non-crystalline Ge₃₆Te₂₀Se₉S₃₅ / ML-r2SCAN+rVV10 (remark: a learned potential made the glass) / Young's modulus: 21 GPa
non-crystalline (Y₂O₃)₀.₅₁₅(PbO)₀.₃₆₄(ZrO₂)₀.₁₂₁ / ML-r2SCAN+rVV10 (remark: a learned potential made the glass) / Young's modulus: 81 GPa
non-crystalline (SnO₂)₀.₅₄(SrO)₀.₂₅(TeO₂)₀.₂₁ / ML-r2SCAN+rVV10 (remark: a learned potential made the glass) / Young's modulus: 76 GPa
non-crystalline La₃₃Sb₁₄Se₅₃ / ML-r2SCAN+rVV10 (remark: a learned potential made the glass) / Young's modulus: 40 GPa
a-Ni₇₀Sc₁₂B₁₈ / ML-r²SCAN (remark: a learned potential made the glass; the modulus is about 15% above a fully relaxed glass's) / Young's modulus: 125 GPa
non-crystalline Si₀.₈₉Al₀.₁₁O₁.₀₁₃N₀.₆₂₁ / ML-r2SCAN+rVV10 (remark: a learned potential made the glass) / Young's modulus: 141 GPa
non-crystalline Si₁₇Te₇₆S₇ / ML-r2SCAN+rVV10 (remark: a learned potential made the glass) / Young's modulus: 17 GPa
non-crystalline Si₀.₉₃Al₀.₀₇O₁.₂₄₁N₀.₄₈₃ / ML-r2SCAN+rVV10 (remark: a learned potential made the glass) / Young's modulus: 117 GPa